Machine-learned estimates follow: all values approximate what the named method would give, and none is a calculation or measurement. Some random noise has been added.

Entry for La substituting for Si paired with the Pd-on-Ge substitution at nearest-neighbour distance in SiGe: ML-HSE06 defect binding energy (pair and separate parts all uncharged, positive means bound) = 2.2 eV.
For the defect-pair binding energy for the 1NN complex of Cr at a site normally held by Ge with Be on the Ge sublattice in Ge (Fd-3m) (remark: all defects neutral), the ML-HSE06 value is 0.0 eV.
With the ML-HSE06 functional, the binding energy for a pair of adjacent defects in hafnon, HfSiO4 comprising a vacancy on the Hf sublattice and one Nb atom in place of a host Si atom (remark: all defects neutral) works out to about 6.71 eV.
Entry for the As-on-Ge substitution at the plane of contact between Bi and Ge(111) (remark: an idealized interface): ML-r2SCAN interfacial dopant segregation energy = -0.7 eV.
The table lists the ML-HSE06 complex binding energy (sum of the two neutral formation energies minus that of the neutral pair) for a defect pair in rutile TiO2 with the N_O substitutional defect next to the B_i defect as 2.83 eV.
